Neural-network predictions (not first-principles results):

Calculations on Al0.59Si0.3Ba0.11Ox glass with ML-r2SCAN+rVV10 (remark: a learned potential made the glass) yield an E_form of -3.17 eV per atom.